compound  symmetry  system  functional  remark  result
Ag (111)–orthorhombic perovskite-type CaTiO3 (001) interface  -  -  ML-r2SCAN+rVV10  this method failed a lab check  work of separation 0.72 J/m²
(001)-oriented BeAsO4·H2O surface  C2/c, #15  from the bulk band edges  ML-HSE  -  ionization energy 9.39 eV